| compound | theory | remark | electron barrier [eV] |
|---|---|---|---|
| Im-3m Nb(100) on Pnma LaGaO3(001) | ML-r2SCAN+rVV10 with HSE06 band edges | this method failed a lab check | 1.53 |
| Pm-3m TmTl(110) on Pnma Sr2Si(001) | ML-r2SCAN+rVV10 with HSE06 band edges | this method failed a lab check; 4f levels left out | 0.30 |